| formula | space group | system | theory | E_sol relative to the pure solute element [eV] |
|---|---|---|---|---|
| Au | Fm-3m | dilute Ir solute | ML-DFT-r2SCAN | 1.30 |